Machine-learning estimates, not calculations

diamond, O on C's site next to interstitial Be / surrogate HSE06 / binding energy (attraction positive) for O_C(0) + Be_i(0) → O_C–Be_i(0) 3.77 eV
zinc-blende InP (F-43m), 1NN complex of Ti substituting for In with one Be atom in place of a host In atom / ML-predicted HSE06 / binding energy (attraction positive) for Be_In(-1) + Ti_In(0) → Be_In–Ti_In(-1) 0.01 eV
β-Si3N4, La_Si substitution next to Si on the N site / ML-predicted HSE06 / fixed-charge binding energy (q = +3) 4.29 eV
sphalerite (ZnS), interstitial fluorine beside a F_i interstitial / ML-HSE06 / equilibrium binding energy at the conduction band's bottom -0.18 eV
alpha-quartz SiO2 (P3221), interstitial F next to a Li_i interstitial / surrogate HSE06 / binding energy with pair and constituents neutral 6.88 eV
MgO (Fm-3m), vacancy of O next to interstitial Co / surrogate HSE06 / binding energy with the Fermi level at mid-gap 0.54 eV
4H-SiC, interstitial Fe adjacent to one Ge atom in place of a host Si atom / ML-predicted HSE06 / binding energy (attraction positive) for Ge_Si(0) + Fe_i(0) → Ge_Si–Fe_i(0) 0 eV
InGaZnO4 (P2/m), W_In substitutional defect in the first coordination shell of substitutional Be on the Ga site, an ordered alloy / ML-predicted HSE06 / pair binding energy for a Fermi level at the conduction band's bottom 0.34 eV